Approximate values: calculated results with some random noise added.

The partition energy (inside Si0.75Ge0.25 less inside Si) that approximate r2SCAN meta-GGA assigns to N substituting for Ge or Si at the Si₀.₇₅Ge₀.₂₅/Si(001) heterointerface (1.69×10¹⁴ cm⁻²) (remark: another sort of site lies lower; the alloy is an ordered stand-in; a nearly equal site gives another shift) is about -0.2 eV.
The approximate HSE06 hybrid DFT number for the partition energy (inside Si0.5Ge0.5 less inside Ge) of the Si₀.₅Ge₀.₅/Ge(001) interface containing H interstitials (1.55×10¹⁴ cm⁻²) (remark: the alloy is an ordered stand-in) is about -0.21 eV.
With approximate HSE06 hybrid DFT, the partition energy (inside Si0.75Ge0.25 less inside Si) for Cu as an interstitial at the interface of Si0.75Ge0.25 on Si(001) (1.69×10¹⁴ per cm²) (remark: the alloy is an ordered stand-in) is 0.00 eV.
As for the Si₀.₅Ge₀.₅/Si(110) interface containing O interstitials (1.19×10¹⁴ cm⁻²) (remark: the alloy is an ordered stand-in), the partition energy (inside Si0.5Ge0.5 less inside Si) with approximate HSE06 hybrid DFT comes out at -0.23 eV.
